These calculated values have been blurred a little, so none is exact

According to approximate HSE06, B on Ga's site next to a vacancy of Ga in zinc-blende GaAs (F-43m) (remark: B_Ga–v_Ga can rearrange into a lower defect; v_Ga can rearrange into a lower defect) has an energy released by the reaction B_Ga(0) + v_Ga(-1) → B_Ga–v_Ga(-1) of 0.3 eV.
According to approximate HSE06, a complex of F at an O site and substitutional Ti on the Hf sublattice in polar orthorhombic HfO2 has a binding energy (positive if they attract) (F_O(+1) + Ti_Hf(-2) → F_O–Ti_Hf(-1)) of 0.69 eV.
According to approximate HSE06, O on C's site next to interstitial H in 4H-SiC (P63mc) has a transition level above valence band (+3/+1) of 0.32 eV.
At the approximate HSE06 level, Zr at an Al site next to a H_i interstitial in α-Al2O3 (R-3c) shows a binding energy of the pair in charge state -1 of 1.13 eV.
According to approximate HSE06, the La_Zr-N_O pair in monoclinic ZrO2 (P21/c) has a binding energy (positive if they attract) (La_Zr(-1) + N_O(-1) → La_Zr–N_O(-2)) of -0.47 eV.
At the approximate HSE06 level, F on interstitial sites, q = -1 in WSe2 (bulk 2H) (remark: r2SCAN's barrier changed by -0.10 eV from the smaller supercell to the larger, so it may not be converged in the cell's size) shows a diffusion barrier (within the (0 0 1) plane) of 1.3 eV.
At the approximate HSE06 level, the nearest-neighbour configuration of Ga at a site normally held by Al and an empty Al lattice site in wurtzite AlN (remark: Ga_Al–v_Al can rearrange into a lower defect; v_Al can rearrange into a lower defect) shows a Fermi-level-dependent binding energy at mid-gap of 0.09 eV.
According to approximate HSE06, interstitial Ge atoms in charge state +2 in zinc-blende InP has a migration energy (in all three dimensions) of 1.66 eV.